Rough figures, taken from calculations and perturbed at random

Compound & Space group & Case & Theory & Remark & Result \\
\hline
cubic diamond (C) & - & O at a C site & approximate HSE06 & - & transition level above valence band (-1/-2) 5.11 eV \\
Hf0.5Zr0.5O2 in hafnia's polar orthorhombic form, with Hf and Zr in alternate (001) planes & - & Ga on Hf's site next to Y on Zr's site & approximate HSE06 & the host may rearrange around Ga_Hf–Y_Zr(+2); the host may rearrange around Ga_Hf–Y_Zr(+1) & thermodynamic +2/+1 level above the valence band 0.06 eV \\
monoclinic HfO2 & - & interstitial O atom immediately neighbouring interstitial O & approximate HSE06 & - & thermodynamic charge transition level (+2/+1) from the valence band 0.93 eV \\
α-Al2O3 & R-3c & Zn on the Al site next to a Zn atom occupying an Al site & approximate HSE06 & - & thermodynamic charge transition level (+1/0) from the valence band 0.78 eV \\